Estimated by a model fitted to DFT

Q: What does ML-r²SCAN+rVV10 give for the cubic HfO$_2$ (110)/Lu$_2$WO$_6$ (101) interface?
A: The work of separation (WoS) is 2.5 J m-2.

Task: estimate the ML-r²SCAN+rVV10 result for the LaRu$_2$ (100)/MnPt (001) interface.
Answer: work of separation (WoS) 3.93 J m-2